Machine-learning estimates, not calculations

At the ML-predicted r2SCAN+rVV10 level, P21/c Pt5Se4(001) on Fm-3m HfC(100) shows a work per unit area to separate the interface into two free surfaces of 1.56 J/m2.

According to ML-predicted r2SCAN+rVV10, the trigonal SrMg2As2(0001)/hexagonal zinc sulfide (0001)A interface has a work per unit area to separate the interface into two free surfaces of 0.39 J/m2.

According to ML-predicted r2SCAN+rVV10, the tetragonal tin dioxide (101)/hexagonal magnesium telluride (10-10) interface has a work per unit area to separate the interface into two free surfaces of 1.01 J/m2.

According to ML-predicted r2SCAN+rVV10, the orthorhombic ZrPtGe(100)/rhombohedral LaCuO3(01-12) interface has a work per unit area to separate the interface into two free surfaces of 7.79 J/m2.

According to ML-predicted r2SCAN+rVV10, the fcc lead(110)/orthorhombic Sr2In2O5(100) interface (remark: this method failed a lab check: work of separation) has a work per unit area to separate the interface into two free surfaces of 2 J/m2.

According to ML-predicted r2SCAN+rVV10, the cubic SrPd2(110)/bcc niobium(110) interface has a work per unit area to separate the interface into two free surfaces of 3.2 J/m2.

According to ML-predicted r2SCAN+rVV10, the tetragonal MnIr(110)/tetragonal Hf3Te2(001) interface has a work per unit area to separate the interface into two free surfaces of 1.45 J/m2.

According to ML-predicted r2SCAN+rVV10, the hexagonal vanadium phosphide (10-10)/CsCl-type NdCd(100) interface has a work per unit area to separate the interface into two free surfaces of 2.54 J/m2.

At the ML-predicted r2SCAN+rVV10 level, P63/mmc Mg(10-10) on C2/c LaNbO4(22-1) (remark: this method failed a lab check: work of separation) shows a work per unit area to separate the interface into two free surfaces of 1.01 J/m2.

According to ML-predicted r2SCAN+rVV10, Im-3m Fe(110) on Fm-3m HfN(100) has a work per unit area to separate the interface into two free surfaces of 3.07 J/m2.

At the ML-predicted r2SCAN+rVV10 level, the cubic sodium selenide (111)/cubic SnF3(111) interface shows a work per unit area to separate the interface into two free surfaces of 0.7 J/m2.

At the ML-predicted r2SCAN+rVV10 level, the orthorhombic Zr3AlN(010)/cubic trimolybdenum silicide (111) interface shows a work per unit area to separate the interface into two free surfaces of 4.34 J/m2.

According to ML-predicted r2SCAN+rVV10, the tetragonal Ta2Se(001)/hexagonal copper(II) sulfide (0001) interface has a work per unit area to separate the interface into two free surfaces of 0.71 J/m2.

At the ML-predicted r2SCAN+rVV10 level, the orthorhombic FeAl6(111)/α-Al(111) interface shows a work per unit area to separate the interface into two free surfaces of 1.81 J/m2.

At the ML-predicted r2SCAN+rVV10 level, the C15 YRh2(111)/cubic K2Pt(111) interface (remark: this method failed a lab check: work of separation) shows a work per unit area to separate the interface into two free surfaces of 1.63 J/m2.

At the ML-predicted r2SCAN+rVV10 level, the orthorhombic SrCaSn(100)/zircon-type calcium chromate (110) interface shows a work per unit area to separate the interface into two free surfaces of 1.53 J/m2.

At the ML-predicted r2SCAN+rVV10 level, P42/mnm MoO2(100) on R-3m MoB2(10-14) shows a work per unit area to separate the interface into two free surfaces of 2.09 J/m2.

According to ML-predicted r2SCAN+rVV10, the tetragonal Zr2Ni(110)/rhombohedral RbNdSe2(10-14) interface (remark: this method failed a lab check: work of separation) has a work per unit area to separate the interface into two free surfaces of 1.53 J/m2.

According to ML-predicted r2SCAN+rVV10, the monoclinic tantalum trisulfide (10-2)/tetragonal niobium phosphide (001) interface has a work per unit area to separate the interface into two free surfaces of 2.68 J/m2.

According to ML-predicted r2SCAN+rVV10, the cubic Laves phase YNi2(100)/tetragonal niobium phosphide (103) interface has a work per unit area to separate the interface into two free surfaces of 3.3 J/m2.

At the ML-predicted r2SCAN+rVV10 level, the orthorhombic yttrium fluoride (010)/tetragonal actinium oxybromide (001) interface shows a work per unit area to separate the interface into two free surfaces of 0.46 J/m2.

According to ML-predicted r2SCAN+rVV10, the hexagonal tantalum disulfide (0001)/cubic cadmium selenide (111)A interface (remark: this method failed a lab check: work of separation) has a work per unit area to separate the interface into two free surfaces of 0.37 J/m2.

According to ML-predicted r2SCAN+rVV10, I41/amd Mo2N(100) on Pm-3m Ti3AlN(100) has a work per unit area to separate the interface into two free surfaces of 4.73 J/m2.

At the ML-predicted r2SCAN+rVV10 level, the orthorhombic Ag3Sn(001)/D022 NbGa3(001) interface shows a work per unit area to separate the interface into two free surfaces of 1.99 J/m2.